Machine-learned estimates follow: all values approximate what the named method would give, and none is a calculation or measurement. Some random noise has been added.

With exchange and correlation described by ML-estimated HSE06, the pair stabilization energy (energy saved by combining two neutral defects into a neutral complex) for the nearest-neighbour configuration of a single Cu atom replacing Si and H at a site normally held by Ge in SiGe (F-43m) is 1.3 eV.
The short answer is that the ML-estimated HSE06 association energy (energy released on pairing, with all species neutral) for substitutional Fe on the Ge site and Ag at an interstitial site in adjacent positions in the Ge lattice is 1.1 eV.
Applied to one Cl atom in place of a host Ge atom and the Ru interstitial in adjacent positions in the germanium lattice, ML-estimated HSE06 gives the binding energy (energy released when two neutral defects form a neutral pair) as about 2.3 eV.
If you need the neutral-pair binding energy for the nearest-neighbour pair of As on the Si sublattice and W at an interstitial site in silicon, ML-estimated HSE06 gives 0.8 eV.
Method: ML-estimated HSE06; property: pair binding energy (neutral charge states, negative if unbound); structure: an interstitial Hf atom next to Sr at a site normally held by Si in Si; value: about 3.3 eV.
The entry for the 1NN complex of substitutional Hf on the Si site with Au substituting for Si in SiGe (F-43m) records the ML-estimated HSE06 binding energy (drop in energy from two distant neutral defects to one neutral pair) as 0.8 eV.
For one Cu atom in an interstitial position attached to a vacancy with one N on neighbouring lattice sites in Ge (Fd-3m) (remark: all defects neutral), the ML-estimated HSE06 interstitial trapping energy is about 3.2 eV.
Within the ML-estimated HSE06 approximation, the binding energy (drop in energy from two distant neutral defects to one neutral pair) for Pd at a site normally held by Ge as a nearest neighbour of an extra Pt atom between lattice sites in SiGe takes the value 1.52 eV.
The short answer is that the ML-estimated HSE06 defect-pair binding energy for the In_Si substitutional defect adjacent to an extra Ni atom between lattice sites in Si (remark: all defects neutral) is about 1.3 eV.
Based on ML-estimated HSE06, the pair binding energy for SiGe containing a single Mg atom replacing Si and C substituting for Ge as nearest neighbours (remark: all defects neutral) is estimated at 1.5 eV.
The ML-estimated HSE06 result for the pair dissociation energy (energy needed to split the neutral pair into isolated neutral defects) of the Sn_Si substitutional defect and a single Zn atom replacing Si side by side in SiGe is about 0.39 eV.
The ML-estimated HSE06 functional places the binding energy (separated minus paired, all defects neutral) for interstitial vanadium immediately neighbouring vanadium at an interstitial site in Ge at 2.1 eV.
If ML-estimated HSE06 is used for the nearest-neighbour pair of Ti on a host lattice site and substitutional Be on the Si site in Si (Fd-3m), the resulting defect binding energy (pair and separate parts all uncharged, positive means bound) is 0.94 eV.
ML-estimated HSE06 | a pair of adjacent defects in SiGe, ordered as zinc blende (the real alloy is random) comprising one O atom in an interstitial position and F on the Ge sublattice | pair binding strength (energy by which the neutral pair lies below its separate neutral constituents) | 2.7 eV
ML-estimated HSE06 interstitial trapping energy for an interstitial Ni atom attached to the vacancy-centred Sb4V cluster in germanium (remark: all defects neutral): 1.7 eV.
Going by ML-estimated HSE06, the neutral-pair binding energy (positive when the pair is more stable than its separate neutral parts) for Pt at an interstitial site as a nearest neighbour of Au occupying one Ge site in SiGe should be about 1.4 eV.
Entry for Au substituting for Si and Sn on the Ge sublattice in adjacent positions in the SiGe (F-43m) lattice: ML-estimated HSE06 binding energy (cost of moving the two defects far apart, all species neutral) = about 0.23 eV.
For the first-neighbour pair formed by interstitial Ta and the Ta interstitial in germanium, the neutral-pair binding energy (positive when the pair is more stable than its separate neutral parts) at the ML-estimated HSE06 level of theory is 1.8 eV.
